Calculated results with some random noise added

Crystal; Space group; System; Method; Remark; Result
hexagonal lanthanum oxide; -; F-for-O substitution paired with a Ge-for-La substitution; approximate HSE06; -; (0/+2) thermodynamic transition level above the valence band edge 3.27 eV
wurtzite aluminum nitride; -; Li-for-Al substitution paired with H at an interstitial site; approximate HSE06; -; (0/+1) thermodynamic transition level above the valence band edge 0.83 eV
4H-silicon carbide; #186; Cl-for-C substitution paired with H at an interstitial site; approximate HSE06; -; (−1/0) thermodynamic transition level above the valence band edge 3.88 eV
sapphire (alumina); -; C-for-O substitution paired with a Zr-for-Al substitution; approximate HSE06; -; (0/+1) thermodynamic transition level above the valence band edge 2.87 eV
zinc blende indium phosphide; #216; P on the In site paired with a Si-for-In substitution; approximate HSE06; -; (+2/+3) thermodynamic transition level above the valence band edge 0.27 eV
beta-gallium oxide; #12; S-for-O substitution paired with a Sn-for-Ga substitution; approximate HSE06; -; (+1/+3) thermodynamic transition level above the valence band edge 1.05 eV
ferroelectric orthorhombic hafnium oxide; -; Ti-for-Hf substitution paired with interstitial O; approximate HSE06; -; (−2/0) thermodynamic transition level above the valence band edge 2.72 eV
zinc blende gallium phosphide; -; N-for-P substitution paired with a Te-for-P substitution; approximate HSE06; the host may rearrange around N_P–Te_P(-1); (−1/+1) thermodynamic transition level above the valence band edge 1.88 eV
CaF2; Fm-3m; Ca vacancy; approximate HSE06; the host may rearrange around v_Ca(0); (−1/0) thermodynamic transition level above the valence band edge 2.14 eV
wurtzite GaN; P63mc; C on Ga's site next to P on N's site; approximate HSE06; "C_Ga–P_N(+5) may not be converged; C_Ga–P_N(+1) can rearrange into a lower defect; C_Ga–P_N can rearrange into a lower defect"; (+1/+5) thermodynamic transition level above the valence band edge 0.53 eV
diamond cubic silicon; -; substitutional Bi dopant paired with a substitutional Sb dopant; approximate HSE06; -; (+1/+2) thermodynamic transition level above the valence band edge 1.23 eV